Estimates, from a fitted model

For each compound: ML-estimated bandgap [eV]; ML-estimated formation enthalpy [eV per atom]; ML-estimated atomic volume [Å³]; ML-estimated thermal conductivity [W m⁻¹ K⁻¹]; ML-estimated relative permittivity
Er0.8Ho0.2Ni0.96Sb: 0.16, -0.96, 20.6, 2.8, 19.6
Co(BrO3)2: 3.73, -0.27, 14.70, 2.5, 6.0
GdFe3(BiO3)4: 2.21, -1.76, 13.30, 1.8, 46.9
HgFe4P12 [Im-3]: 0.30, -0.39, 14.06, 9, 28.0
Pt0.9312Pd0.0388S2: 0.84, -0.36, 18.28, 62, 17.1
Na4La3I13O36 [R3c]: 4.21, -1.06, 16.11, 0.9, 10.9
Ca2GaPO6: 5.88, -2.99, 10.99, 3.2, 13.6
Ag2CaO2: 2.66, -1.41, 15.08, 2.1, 13.5
DyFe(TaO3)2: 0.91, -2.88, 12.09, 2.0, 23.4
Mg0.9Sr0.1O [Fm-3m]: 7.04, -3.08, 10.18, 8, 10.9
K0.92Cs0.08Br [Fm-3m]: 7.08, -2.04, 37.2, 2.3, 4.82
Cs2Dy4Cu4S9: 2.03, -1.65, 22.5, 1.0, 13.5
Bi2S2.43Te0.57: 0.40, -0.28, 27.3, 0.8, 94
Sb0.83Si0.17Te: 0.48, -0.15, 30.8, 0.68, 145
Sn0.9In0.1S: 1.10, -0.49, 24.7, 0.74, 42.3
NaInTe3O8: 4.01, -1.41, 15.54, 1.3, 15.9
NaP0.99As0.01O3: 6.89, -2.51, 13.16, 2.0, 5.9
Pb0.9Ge0.1O: 2.48, -1.23, 18.95, 1.3, 25.0
NaY0.95Ga0.05Te2 [Fm-3m]: 2.16, -1.48, 31.2, 1.5, 13.8
Ta2Ni4O9: 3.37, -2.11, 10.49, 4.9, 13.1
BiP3(BeS4)3: 2.39, -0.60, 21.9, 1.4, 10.6
Gd2Ti2Se2O5 [I4/mmm]: 1.18, -3.06, 15.88, 2.4, 31.6
Cr2EuSe4: 1.09, -1.15, 22.3, 1.6, 14.6
Rb3AlTe3: 2.78, -1.13, 41.7, 0.61, 7.2